Calculated results with some random noise added

approximate HSE06 run on monoclinic HfO2, Lu on the Hf sublattice next to Al at a site normally held by Hf (remark: the host may rearrange around Al_Hf–Lu_Hf(+1); a lower state of Al_Hf–Lu_Hf(+1) may be missing; the host may rearrange around Al_Hf(+1)) finished: binding energy at E_F = the host's own trapped hole's level = 1.23 eV
approximate HSE06 run on 4H-SiC, nearest-neighbor pair of interstitial O and an extra, interstitial N atom (remark: N_i–O_i can rearrange into a lower defect; the host may rearrange around N_i–O_i(+1)) finished: thermodynamic charge transition level (+2/+1) from the valence band = 0.53 eV
approximate HSE06 run on wurtzite GaN, Fe in place of one Ga atom next to an extra, interstitial Ga atom (remark: Fe_Ga–Ga_i(+1) has rearranged away from the named sites) finished: binding energy when E_F lies at the conduction band's bottom = 3.28 eV
approximate HSE06 run on In0.5Ga0.5As, with In and Ga in alternate (001) planes (the real alloy is mostly random), S on the As site paired with a vacant Ga site (remark: S_As–v_Ga(0) may not be converged) finished: thermodynamic 0/-1 level above the valence band = 0.32 eV
approximate HSE06 run on wurtzite AlN, Ge on Al's site next to a vacancy of N (remark: Ge_Al–v_N(-4) may not be converged; a lower state of Ge_Al–v_N(-3) may be missing) finished: transition level for -3/-4 relative to the VBM = 4.63 eV
approximate HSE06 run on zinc-blende CdTe, complex of a tellurium vacancy and a hydrogen atom at an interstitial site finished: binding energy (positive if they attract) (v_Te(0) + H_i(+1) → v_Te–H_i(+1)) = 1.68 eV
approximate HSE06 run on θ-Al2O3, Hf_Al-N_O complex finished: fixed-charge binding energy for Hf_Al(-1) + N_O(-1) → Hf_Al–N_O(-2) = 0.03 eV
approximate HSE06 run on GaAs, -4 state of vacancy-assisted Ca on Ga sites (with V_Ga), zinc-blende (remark: The guest and the vacancy have formal charges of one sign, so they may repel, and be kept together only by the definition; The r2SCAN search in 216 sites also met a path whose top is at only about 1.9 eV; The lowest form's or the saddle's largest moves, in the smaller cell and then in HSE06, add up to over 0.8 Å, so HSE06's value is less sure) finished: hopping barrier for long-range diffusion (in all three dimensions) = 1.86 eV
approximate HSE06 run on CaF2 in Fm-3m, interstitial cobalt diffusion, fluorite-type, charge +1, unpaired electrons: 2 finished: migration barrier (in all three dimensions) = 1.93 eV
approximate HSE06 run on crystalline InGaZnO4, with Ga and Zn ordered in rows, Si_Ga-V_Ga complex (remark: the host may rearrange around Si_Ga–v_Ga(+1); Si_Ga–v_Ga can rearrange into a lower defect; the host may rearrange around v_Ga(0); v_Ga can rearrange into a lower defect) finished: fixed-charge binding energy (q = +1) = 0.52 eV
approximate HSE06 run on β-Ga2O3, S on O's site next to Sn on Ga's site finished: transition level for +3/+1 relative to the VBM = 1.23 eV
approximate HSE06 run on α-quartz SiO2, Al on Si's site next to S on O's site finished: E_B (neutral) = 1.83 eV
approximate HSE06 run on zircon, ZrSiO4, Al_Si-Y_Zr complex finished: transition level above valence band (0/-1) = -0.01 eV
approximate HSE06 run on zinc-blende InP, O substituting for P adjacent to the Se-on-P substitution (remark: the host may rearrange around O_P–Se_P(0)) finished: +2/0 charge-state transition energy above the VBM = 1.28 eV
approximate HSE06 run on monoclinic ZrO2, Sc occupying one Zr site with F at an interstitial site as its nearest neighbour (remark: Sc_Zr–F_i(0) can rearrange into a lower defect; the host may rearrange around Sc_Zr–F_i(0); Sc_Zr–F_i can rearrange into a lower defect; the host may rearrange around F_i(0); F_i can rearrange into a lower defect) finished: binding energy (positive if they attract) (Sc_Zr(0) + F_i(0) → Sc_Zr–F_i(0)) = 1.19 eV
approximate HSE06 run on molybdenite (MoS2) in P63/mmc, O_S substitution paired with O on the S site finished: binding energy (attraction positive) for O_S(0) + O_S(0) → O_S–O_S(0) = 0.23 eV
approximate HSE06 run on cubic Y2O3 in Ia-3, F substituting for O paired with an extra, interstitial O atom (remark: the host may rearrange around F_O–O_i(+2)) finished: binding energy (positive if they attract) (F_O(+1) + O_i(+1) → F_O–O_i(+2)) = -0.02 eV
approximate HSE06 run on ZnTe in F-43m, Se migration by the vacancy mechanism, zinc-blende, on Te's site, paired with a vacancy of Te, charge +2 finished: migration barrier (in all three dimensions) = 2.14 eV
approximate HSE06 run on HfZrO4 in Pc, substitutional Sc on the Hf sublattice beside Al substituting for Zr, an ordered alloy (remark: Al_Zr–Sc_Hf(+2) can rearrange into a lower defect; the host may rearrange around Al_Zr–Sc_Hf(+2); Al_Zr–Sc_Hf can rearrange into a lower defect; the host may rearrange around Al_Zr(+1); the host may rearrange around Sc_Hf(+1)) finished: defect-pair binding energy for Al_Zr(+1) + Sc_Hf(+1) → Al_Zr–Sc_Hf(+2) = 1.44 eV
approximate r²SCAN run on elemental silver, vacancy-mediated vanadium diffusion on the silver sublattice finished: Em (3D) = 0.39 eV
approximate r2SCAN run on Ti, Mo_Ti–V_Ti complex, hcp finished: migration barrier (in all three dimensions) = 0.5 eV
approximate HSE06 run on bixbyite In2O3, substitutional F on the O site with a single N atom replacing O as its nearest neighbour finished: ε(+1/0) − E_V = 1.42 eV
approximate HSE06 run on hexagonal La2O3, first-neighbour pair formed by a single Hf atom replacing La and a vacancy left by a missing O atom finished: thermodynamic charge transition level (-2/-3) from the valence band = 5.39 eV
approximate HSE06 run on rock-salt MgO, Ga on Mg's site next to Ti on Mg's site finished: stabilization energy of the pair in Ga_Mg(+1) + Ti_Mg(+2) → Ga_Mg–Ti_Mg(+3) = -0.63 eV
approximate HSE06 run on diamond (C), nearest-neighbour configuration of Sn on the C sublattice and the Si-on-C substitution finished: charge-neutral pair binding energy = -3.7 eV
approximate HSE06 run on zinc-blende AlAs, substitutional Be on the Al site adjacent to an empty Al lattice site (remark: Be_Al–v_Al can rearrange into a lower defect) finished: (-2/-3) level measured from the valence band maximum = 0.67 eV
approximate HSE06 run on BAs in F-43m, Ge_B–V_B complex [-2], zinc-blende finished: migration barrier (in all three dimensions) = 3.86 eV
approximate r2SCAN run on SrTiO3 in I4/mcm, N(O) diffusing via V(O) with charge +1, tetragonal (remark: The test that the top is a first-order saddle didn't settle) finished: migration barrier (in all three dimensions) = 2 eV
approximate HSE06 run on SiGe, ordered as zinc blende (the real alloy is random), single As atom replacing Si in the first coordination shell of an interstitial O atom (remark: As_Si–O_i(+1) can rearrange into a lower defect) finished: defect-pair binding energy for As_Si(+1) + O_i(0) → As_Si–O_i(+1) = -0.11 eV
approximate HSE06 run on silicon, extra C atom between lattice sites immediately neighbouring substitutional Al on the Si site (remark: Al_Si–C_i can rearrange into a lower defect) finished: binding energy when E_F lies at the conduction band's bottom = 0.54 eV
approximate HSE06 run on wurtzite ZnO in P63mc, Cu at a Zn site paired with a Zn_i interstitial finished: charge-neutral pair binding energy = 2.03 eV
approximate r2SCAN run on SnO2, Cl_i(+1), rutile finished: migration barrier (along [0 0 1]) = 0.51 eV